Calculated results with some random noise added

Compound	Symmetry	System	Method	Complex binding energy for n-type limit, E_F = E_c (> 0 is attractive) [eV]
4H-SiC	P63mc	vanadium (V, which isn't a vacancy) on Si's site next to interstitial F	approximate hybrid DFT (HSE06)	0.43